Output of a DFT surrogate

With ML-r2SCAN, we obtain for C12H17BO4S (space group P-1) a stiffness coefficient c$_{13}$ of 8 GPa. With ML-r2SCAN, we obtain for Zr4PtAs (space group P4/mmm) a stiffness coefficient c$_{13}$ of 102 GPa. Calculations on Ba$_{6}$CaHf(BO$_{3}$)$_{6}$ (space group R$\bar{3}$) with ML-r2SCAN yield a stiffness coefficient c$_{13}$ of 49 GPa. With ML-r²SCAN+rVV10, we obtain for La$_{8}$HfTe$_{6}$As$_{4}$S$_{2}$ (space group P2/m) a stiffness coefficient c$_{13}$ of 40 GPa. With ML-r2SCAN, we obtain for ZrAlMo$_{10}$W (space group Amm2) a stiffness coefficient c$_{13}$ of 159 GPa. Calculations on Cu2VO3(AsO4) (space group Cm) with ML-r2SCAN yield a stiffness coefficient c$_{13}$ of 51 GPa. With ML-r2SCAN, we obtain for Y$_{2}$Mo$_{2}$In$_{3}$ (space group C2/m) a stiffness coefficient c$_{13}$ of 59 GPa. Calculations on Sc3GaFeO6 (space group P4/mmm) with ML-r²SCAN+U yield a stiffness coefficient c$_{13}$ of 116 GPa. With ML-r2SCAN, we obtain for ScAuAl (space group Pnma) a stiffness coefficient c$_{13}$ of 79 GPa. With ML-r2SCAN, we obtain for Cu$_{3}$B$_{2}$V$_{2}$O$_{9}$(HVO$_{4}$)(OH)$_{2}$ (space group Cc) a stiffness coefficient c$_{13}$ of 51 GPa. With ML-r2SCAN, we obtain for SIrZnGe (space group Amm2) a stiffness coefficient c$_{13}$ of 75 GPa. Calculations on Cu3InO6 (space group P21/c) with ML-r2SCAN yield a stiffness coefficient c$_{13}$ of 107 GPa. With ML-r2SCAN, we obtain for La$_{9}$Y$_{7}$Al$_{5}$GaRh$_{7}$ (space group I4mm) a stiffness coefficient c$_{13}$ of 46 GPa. With ML-r2SCAN, we obtain for Hf$_{2}$WMn$_{3}$ (space group R$\bar{3}$m) a stiffness coefficient c$_{13}$ of 104 GPa. Calculations on Sc$_{3}$Ga$_{3}$Ag (space group C2/m) with ML-r2SCAN yield a stiffness coefficient c$_{13}$ of 48 GPa. With ML-r2SCAN, we obtain for AgMn$_{4}$O$_{8}$ (space group C2/m) a stiffness coefficient c$_{13}$ of 23 GPa. Calculations on Sc$_{12}$Sr$_{6}$O$_{25}$ (space group C2) with ML-r2SCAN yield a stiffness coefficient c$_{13}$ of 87 GPa. With ML-r2SCAN, we obtain for SrAl$_{3}$ (space group R3) a stiffness coefficient c$_{13}$ of 30 GPa. Calculations on TaHfGaC (space group P6$_{3}$mc) with ML-r2SCAN yield a stiffness coefficient c$_{13}$ of 117 GPa. Calculations on Ca$_{3}$RhBi$_{3}$ (space group R3c) with ML-r2SCAN yield a stiffness coefficient c$_{13}$ of 29 GPa. With ML-r2SCAN, we obtain for V5Al4 (space group I4/mmm) a stiffness coefficient c$_{13}$ of 87 GPa. Calculations on Sc$_{2}$GeS (space group R$\bar{3}$m) with ML-r2SCAN yield a stiffness coefficient c$_{13}$ of 59 GPa. Calculations on La$_{24}$Te$_{7}$WO$_{24}$ (space group R$\bar{3}$) with ML-r²SCAN+rVV10 yield a stiffness coefficient c$_{13}$ of 55 GPa. Calculations on Rb$_{2}$(NH$_{3}$)$_{2}$C$_{2}$ (space group C2/m) with ML-r2SCAN yield a stiffness coefficient c$_{13}$ of 11 GPa. With ML-r2SCAN, we obtain for W$_{3}$Ni$_{2}$Rh$_{3}$ (space group Immm) a stiffness coefficient c$_{13}$ of 218 GPa. Calculations on Ti2Mn4Ga3 (space group C2/m) with ML-r2SCAN yield a stiffness coefficient c$_{13}$ of 36 GPa. With ML-r2SCAN, we obtain for CsAgSnF6 (space group P312) a stiffness coefficient c$_{13}$ of 17 GPa. Calculations on HfV2Se6 (space group P21/c) with ML-r²SCAN+rVV10 yield a stiffness coefficient c$_{13}$ of 25 GPa. With ML-r²SCAN+rVV10, we obtain for La$_{3}$GaSe$_{6}$ (space group Cccm) a stiffness coefficient c$_{13}$ of 38 GPa. Calculations on BiTaO$_{4}$ (bismuth orthotantalate) (space group Cmc2$_{1}$) with ML-r2SCAN yield a stiffness coefficient c$_{13}$ of 54 GPa. With ML-r²SCAN+rVV10, we obtain for Ba$_{6}$NiPt (space group C2/m) a stiffness coefficient c$_{13}$ of 7 GPa. With ML-r2SCAN, we obtain for Li$_{2}$SO$_{3}$ (space group P2$_{1}$/c) a stiffness coefficient c$_{13}$ of 25 GPa.